These calculated values have been blurred a little, so none is exact

{"compound": "fluorite-type CaF2", "space_group": "Fm-3m", "system": "interstitial sulfur diffusion, -2 charge state", "method": "approximate r²SCAN", "remark": "r2SCAN's barrier changed by -0.87 eV from the smaller supercell to the larger, so it may not be converged in the cell's size; In r2SCAN a form with the displaced host atom further from the guest, or the host further rearranged, lies up to 0.8 eV below the lowest compact form; The lowest form's or the saddle's largest moves, in the smaller cell and then in HSE06, add up to over 0.8 Å, so HSE06's value is less sure", "barrier to migration along the (1 1 1) plane [eV]": 0.17}